Estimates, from a fitted model

Table. ML-estimated lattice constant a [Angstrom].
Sr6Tm2Ge4O17 [P6_3/mmc, No. 194]: 7.49
CsIn2Nb4 [I4/mcm, No. 140]: 7.84
RbBa2O [R-3m, No. 166]: 5.355
RbPF6 [R-3, No. 148]: 7.69
La4TmAl3O12 [R32, No. 155]: 7.24
Ba0.99Pb0.01TiO3 [P4mm, No. 99]: 3.934
Mo4Re2Se8 [R-3, No. 148]: 8.21
TbGa3Cu [I4mm, No. 107]: 4.144
Al2HgO4 [I-4, No. 82]: 7.05
K3Te0.45Se0.55H [Pm-3m, No. 221]: 5.582
Li3Ca3In0.85Ga0.15P4 [P6_3mc, No. 186]: 7.76
TiO1.9S0.1 [P4_2/mnm, No. 136]: 4.640
PrMn0.55Rh0.45Sn [P-62m, No. 189]: 7.87
HoAgMnAs2 [P-3m1, No. 164]: 4.295
GdRh3N [Pm-3m, No. 221]: 4.094
B2Mn3Zr [P6/mmm]: 5.133
Ta2Bi2Os3 [R3m, No. 160]: 7.16
SrRhSi4O10 [P4/ncc, No. 130]: 8.18
BaPt0.97S0.03P [P2_13, No. 198]: 6.76
Tb2Pb2Se7 [Fd-3m, No. 227]: 8.78
CsAlMnCl6 [Fd-3m, No. 227]: 10.32
Cu2ZrMg [Fm-3m, No. 225]: 6.38
Al0.1Ga2.9Fe [P4_2/mnm, No. 136]: 6.50
CAsO2NI2 [I-4, No. 82]: 9.10